| formula | method | remark | ε_s |
|---|---|---|---|
| amorphous (BaO)0.525(SiO2)0.358(Al2O3)0.117 | ML-r²SCAN | a learned potential made the glass | 10.9 |
| amorphous Si0.75B0.25O1.141N0.489 | ML-r²SCAN | a learned potential made the glass | 4.69 |